- monoclinic GeI₂Cl(130) slab [C2/m]: ML-r²SCAN+rVV10 surface energy γ 0.11 J/m²
- amorphous Pd66Y34 oxide: ML-r²SCAN+rVV10 (remark: a learned potential made the glass) formation energy -1.91 eV per atom
- amorphous 30.5La₂O₃·58.2SiO₂·5.7Al₂O₃·5.7Sc₂O₃: ML-r2SCAN (remark: a learned potential made the glass) formation energy -3.39 eV per atom
- hexagonal Ru [P6₃/mmc], dilute Te dopant: ML-r2SCAN impurity solution energy relative to its pure element 1.91 eV
- hexagonal BaZrO₃(101̄1) slab [P6₃/mmc]: ML-r2SCAN VBM depth below vacuum 4.50 eV
- O solute in Ir at 900 K: ML-r2SCAN free energy of solute segregation to grain boundaries -1.33 eV
- P43212 SiO2(100) on R-3c CaCO3(10-14): ML-r²SCAN+rVV10 (remark: this method failed a lab check) W_sep 2.13 J/m²
- amorphous 63GeO₂·37TiO₂: an ML model of a learned potential ρ 3.54 g/cc